Estimated by a model fitted to DFT

With ML-predicted HSE06, we obtain for a nearest-neighbor pair of a Si atom occupying a Zr site and Ag on the Zr site in monoclinic ZrO2 a binding energy of the pair in charge state -1 of 1.04 eV. With surrogate DFT (r2SCAN), we obtain for interstitial vanadium diffusion in diamond-cubic germanium in No. 227 (neutral) a migration barrier of 0.93 eV. With ML-HSE06, we obtain for Sn on the B site paired with interstitial F in h-BN (remark: shallow levels aren't counted) a 0/-1 thermodynamic level (from VBM) of 4.82 eV. Calculations on Li on C's site next to S on C's site in 4H-SiC with ML-HSE06 yield a binding energy of the +3 complex of -0.12 eV. Calculations on Re on the Mo site paired with a Ni interstitial in bulk 2H-MoS2 with ML-HSE06 (remark: shallow levels aren't counted) yield a transition level below conduction band (+2/+1) of 1.19 eV. Calculations on a complex of one Zr atom in place of a host Hf atom and a single P atom replacing O at nearest-neighbour separation in monoclinic HfO2 with ML-estimated HSE06 yield a neutral-state association energy of 0.06 eV. With estimated HSE06, we obtain for O substituting for As next to Sn replacing a Ga atom in CuAu-I ordered InGaAs2 (an ordered alloy) a binding energy (Fermi level at mid-gap) of -0.21 eV. Calculations on Sc at a site normally held by Hf with substitutional Y on the Hf site as its nearest neighbour in HfZrO4 in Pc (an ordered alloy) with ML-HSE06 (remark: shallow levels aren't counted) yield a +1/0 ionization level above the VBM of 0.56 eV. With ML-HSE06, we obtain for the Re_Al-V_O pair in rhombohedral LaAlO3 in R-3c (remark: shallow levels aren't counted) a E(0/-1) − E_VBM of 4.68 eV. With surrogate HSE06, we obtain for Mo on Sn's site next to Sb on Sn's site in rutile SnO2 a binding energy, neutral complex from neutral partners of 0.05 eV. Calculations on a single Br atom replacing O in the first coordination shell of substitutional Nb on the Al site in α-Al2O3 with ML-estimated HSE06 (remark: shallow levels aren't counted) yield an energy of the 0/-1 transition below the conduction band bottom of 1.13 eV. Calculations on the C_i-Fe_i complex in diamond (C) with ML-estimated HSE06 yield a binding energy at E_F = the valence band's top of 2 eV. With surrogate HSE06, we obtain for the Y_Al-Co_i pair in wurtzite AlN (remark: shallow levels aren't counted) a +3/+2 ionization level above the VBM of 0.19 eV. With estimated r2SCAN, we obtain for Nb migration by the vacancy mechanism in YOF in R-3m (rhombohedral, on Y's site, paired with a vacancy of Y, charge -1) a rate-limiting migration barrier of 3.47 eV. Calculations on the 1NN complex of C on the N sublattice with a single Ti atom replacing Ga in wurtzite GaN in P63mc with ML-HSE06 yield a binding energy for C_N(-1) + Ti_Ga(+1) → C_N–Ti_Ga(0) of 0.75 eV. Calculations on substitutional F on the O sublattice next to Zr substituting for La in hexagonal La2O3 with ML-HSE06 (remark: shallow levels aren't counted) yield a transition level above valence band (+2/0) of 4.69 eV. With ML-predicted HSE06, we obtain for Ca on Ga's site next to Mo on Ga's site in β-Ga2O3 in C2/m (remark: shallow levels aren't counted) a position of the +1/0 level above the VBM of 2.44 eV. Calculations on a single Ge vacancy immediately neighbouring Sr at a site normally held by Ge in quartz-type GeO2 with estimated HSE06 yield a binding energy (positive if they attract) (Sr_Ge(0) + v_Ge(0) → Sr_Ge–v_Ge(0)) of 3.91 eV. Calculations on the Ga_Si-Pd_Si pair in diamond cubic Si in Fd-3m with surrogate HSE06 yield an association energy for Ga_Si(-1) + Pd_Si(0) → Ga_Si–Pd_Si(-1) of 0.38 eV. Calculations on one Sr atom in place of a host Ga atom immediately neighbouring Sc occupying one Ga site in zinc-blende GaAs with ML-HSE06 yield a binding energy (positive if they attract) (Sc_Ga(0) + Sr_Ga(0) → Sc_Ga–Sr_Ga(0)) of 0.05 eV. With ML-HSE06, we obtain for B on Si's site next to Y on Si's site in beta-Si3N4 (remark: shallow levels aren't counted) a transition level above valence band (0/-1) of 1.12 eV. Calculations on sodium in place of one indium atom beside substitutional beryllium on the indium sublattice in cubic In2O3 with surrogate HSE06 (remark: shallow levels aren't counted) yield a E_C − ε(-2/-3) of 0.38 eV. Calculations on a complex of Ga substituting for Ti and In replacing a Ti atom in rutile (TiO2) with surrogate HSE06 yield a binding energy when E_F lies at mid-gap of -0.07 eV. With estimated HSE06, we obtain for Mg on Zn's site next to Ta on Zn's site in wurtzite ZnO (remark: shallow levels aren't counted) a ε(+3/+2) above the valence band maximum of 1.74 eV.